## ZnTlLiF6 (P1, triclinic)
ML-r²SCAN+U results
electron DOS effective mass: 0.6 m₀

## Sn3Sr4Rb6O10 (Pnnm, orthorhombic)
ML-r²SCAN+rVV10 results
electron DOS effective mass: 2.1 m₀